# Neural-network predictions for real and hypothetical materials (not simulated directly)

## Sc2WO6 (space group Pbcn), at 300 K
ML-r²SCAN+U results
lattice thermal conductivity at a crystallite size of 100 nm: 3.71 W/(m·K)

## Nb2CrSnO6 (space group R3), at 300 K
ML-r²SCAN+U results
lattice thermal conductivity at a crystallite size of 100 nm: 3.04 W/(m·K)

## RbGeSbO5 (space group C2/c), at 300 K
ML-DFT (r2SCAN) results
lattice thermal conductivity at a crystallite size of 100 nm: 2.98 W/(m·K)

## Ho2Co(IrO4)2(TeO3)2 (space group P-1), at 300 K
ML-r²SCAN+U results
lattice thermal conductivity at a crystallite size of 100 nm: 3.14 W/(m·K)

## Np2Si3Hg4O14 (space group I41/a), at 300 K
ML-DFT (r2SCAN) results
lattice thermal conductivity at a crystallite size of 100 nm: 1.02 W/(m·K)

## CaCu3In2Ta2O12 (space group Pn-3), at 300 K
ML-DFT (r2SCAN) results
lattice thermal conductivity at a crystallite size of 100 nm: 3.71 W/(m·K)

## TlV3O8 (space group P21/m), at 300 K
ML-DFT (r2SCAN) results
lattice thermal conductivity at a crystallite size of 100 nm: 1.24 W/(m·K)

## K5Sc3Ag6S10 (space group Cc), at 300 K
ML-DFT (r2SCAN) results
lattice thermal conductivity at a crystallite size of 100 nm: 0.423 W/(m·K)

## Li4Al3Ge3O12Br sodalite, at 300 K
ML-DFT (r2SCAN) results
lattice thermal conductivity at a crystallite size of 100 nm: 3.55 W/(m·K)

## CaThP2S8 (space group P42/mbc), at 300 K
ML-r²SCAN+rVV10 results
lattice thermal conductivity at a crystallite size of 100 nm: 1.08 W/(m·K)

## K7NaMg4O8 (space group P1), at 300 K
ML-DFT (r2SCAN) results
lattice thermal conductivity at a crystallite size of 100 nm: 1.24 W/(m·K)

## BeNbSbO6 (space group P42nm), at 300 K
ML-r²SCAN+U results
lattice thermal conductivity at a crystallite size of 100 nm: 7.0 W/(m·K)